Approximate values from a learned model for possibly hypothetical materials:

We ran ML-r2SCAN+U and HSE06 on Ba2MnGaO5 [Ima2] and found that its static k value is 15.2.

We ran ML-r2SCAN and r2SCAN+rVV10 on CsNdGeS4 [P212121] and found that its static k value is 9.3.